Learned estimates of DFT results for possibly hypothetical materials.

With ML-r2SCAN, we obtain for orthorhombic V9AgBi7Rh7 (space group Cmmm) a reflectance at a wavelength of 550 nm of 55.2 %.